tetragonal La3TiMnAgPt3 (space group #123) was studied in ML-r2SCAN, quasi-harmonic to first order, where its mean linear thermal expansion at 300 K by r2SCAN equals 11 10⁻⁶/K. hexagonal La15Gd6In9Sn10Ir5 (space group #189) was studied in ML-r2SCAN, where its predicted band gap equals 0.0 eV. cubic Na2ZrTa3Br11 (space group #221) was studied in ML-r2SCAN+rVV10, where its hole mass equals 4 m_e. Within ML-r2SCAN+U, the (110) surface of Ca2TiO4 (space group Fd-3m) (from the bulk band edges) is found to have an ionization potential of 5.4 eV. the InxAl1−xAs (x = 0.5)/AlAs1−xSbx (x = 0.6875) heterojunction, coherently strained to (001)-oriented GaSb was studied in ML-HSE06 with spin–orbit coupling (remark: this method failed a lab check), where its electron barrier from the first layer into the second equals 0.6 eV. Within ML-r2SCAN+rVV10, hexagonal Co (10-11)/ZnCl2 (100) (remark: this method failed a lab check) is found to have a work of separation of 1.1 J/m². HfGa3/ZnS (001) was studied in ML-r2SCAN, where its interface energy equals 0.5 J/m². Within ML-G0W0 with spin-orbit coupling, Cs2Se2 (space group Pbam) is found to have a predicted band gap of 3.1 eV. amorphous Ga43Ge24Zn19Mg14 oxide was studied in ML-r2SCAN+rVV10 (remark: a learned potential made the glass), where its Young's modulus equals 97 GPa. the tetragonal YZn13Ag3Te2Rh16 (113) surface (space group #123) was studied in ML-r2SCAN, where its surface energy equals 1.5 J/m². A neutral lattice vacancy (VP) in cubic P (space group #225) (P-rich) was studied in ML-r2SCAN, where its defect formation energy equals 0.2 eV. GaAgHg2Te2S2 (space group P-1) was studied in ML-r2SCAN, where its shear modulus equals 13 GPa. Within ML-RPBE, the (110) surface of Ta2Pd2In (space group P4/mbm) is found to have an adsorption energy of C by RPBE of 1.4 eV. LaTaO3(TeO3) (space group P-1) was studied in ML-r2SCAN, where its bulk modulus equals 86 GPa. S migration by the vacancy mechanism in AlBiS3 (space group Pnma) (charge: -2, path: the easiest) was studied in ML-r2SCAN+rVV10 on a learned potential's paths, where its migration barrier equals 0.9 eV. tetragonal Sr4CaLa6Ta4O24 (space group #115) was studied in ML-HSE06, where its predicted band gap equals 4.9 eV.